# A fitted model's guesses for possibly hypothetical materials

Sc$_{2}$Ni$_{6}$Al (P$\bar{3}$m1), (01$\bar{1}$3)-oriented surface by an ML model of the study of adsorption in HSE06+D4 (starting from r2SCAN's structures) → adsorption energy of S by HSE06+D4 -2.9 eV
YPdCu (Cmcm), (130)-oriented surface by an ML model of the study of adsorption in HSE06 (starting from r2SCAN's structures) → adsorption energy of N by HSE06 -0.4 eV